{"formula": "CdNiPdF6", "sg": "P-3", "xc": "ML-r2SCAN+U", "formation enthalpy [eV atom⁻¹]": -2.04}
{"formula": "SnTePdPt6Rh", "sg": "Cmm2, #35", "xc": "ML-r²SCAN", "formation enthalpy [eV atom⁻¹]": -0.20}
{"formula": "CeSc2AsRh", "sg": "I4/mmm", "xc": "ML-r²SCAN", "formation enthalpy [eV atom⁻¹]": -1.03}
{"formula": "BaCa3Hf2Ti2O12", "sg": "P4/mmm, #123", "xc": "ML-r²SCAN", "formation enthalpy [eV atom⁻¹]": -3.51}
{"formula": "YCu4As2", "sg": "R-3m, #166", "xc": "ML-r²SCAN", "formation enthalpy [eV atom⁻¹]": -0.44}
{"formula": "BaSrCo2O6", "sg": "P2/c, #13", "xc": "ML-r²SCAN", "formation enthalpy [eV atom⁻¹]": -1.93}
{"formula": "Ti4SiS2", "sg": "Cmcm", "xc": "ML-r²SCAN", "formation enthalpy [eV atom⁻¹]": -1.21}
{"formula": "C24H34N2O10", "sg": "P-1, #2", "xc": "ML-r2SCAN+rVV10", "formation enthalpy [eV atom⁻¹]": -0.36}
{"formula": "Be3In3N5", "sg": "R3m, #160", "xc": "ML-r²SCAN", "formation enthalpy [eV atom⁻¹]": -0.45}
{"formula": "In5As3Se3", "sg": "Pmm2, #25", "xc": "ML-r²SCAN", "formation enthalpy [eV atom⁻¹]": -0.50}
{"formula": "Ca3Nb2AlSi4", "sg": "P321, #150", "xc": "ML-r²SCAN", "formation enthalpy [eV atom⁻¹]": -0.48}
{"formula": "Ca3ZnZr2Ti2O12", "sg": "P4_2, #77", "xc": "ML-r2SCANh", "formation enthalpy [eV atom⁻¹]": -3.33}